Estimated by a model fitted to DFT

NbIr(100)/CoSi2(111) junction; surrogate r²SCAN+rVV10; work of separation: 4.32 J/m²
I41/amd TiO2(101) on P63mc InN(10-10); surrogate r²SCAN+rVV10; work of separation: 1.03 J/m²
InSbS3(001)/GeSe(100) junction; surrogate r²SCAN+rVV10; work of separation: 0.28 J/m²
I4/mmm MoSi2(001) on Fm-3m LaP(100); surrogate r²SCAN+rVV10 (remark: this method failed a lab check: work of separation); work of separation: 1.54 J/m²
HfIr3(100)/monoclinic Al2O3(100) junction; surrogate r²SCAN+rVV10 (remark: this method failed a lab check: work of separation); work of separation: 1.76 J/m²
NbC(100)/ZrB12(110) junction; surrogate r²SCAN+rVV10; work of separation: 2.83 J/m²
TiN(100)/ZnIn2Te4(001) junction; surrogate r²SCAN+rVV10 (remark: this method failed a lab check: work of separation); work of separation: 1.01 J/m²
CuAu(101) deposited on LaGaO3(010); surrogate r²SCAN+rVV10 (remark: this method failed a lab check: a work of adhesion's change between two substrates); work of separation: 1.58 J/m²
TlInTe2(211)/La2O2Te(103) junction; surrogate r²SCAN+rVV10; work of separation: 0.69 J/m²
cubic ZnS(110)/TaRuSb(110) junction; surrogate r²SCAN+rVV10; work of separation: 1.36 J/m²
TaAs2(20-1)/Dy(10-11) junction; surrogate r²SCAN+rVV10; work of separation: 3.16 J/m²
ZnGa2O4(100)/Ba2MgWO6(100) junction; surrogate r²SCAN+rVV10; work of separation: 1.84 J/m²
Cd(0001) on Sr-ended SrZrO3(101) (orthorhombic perovskite structure); surrogate r²SCAN+rVV10 (remark: this method failed a lab check: a work of adhesion's change between two substrates); work of separation: 0.67 J/m²
YGe3(010)/SrHfO3(010) junction; surrogate r²SCAN+rVV10 (remark: this method failed a lab check: work of separation); work of separation: 2.42 J/m²
LaMg2(111)/Cu2ZnSiTe4(103) junction; surrogate r²SCAN+rVV10 (remark: this method failed a lab check: work of separation); work of separation: 2.16 J/m²
AlB2(10-12)/CsICl2(10-11) junction; surrogate r²SCAN+rVV10 (remark: this method failed a lab check: work of separation); work of separation: 1.54 J/m²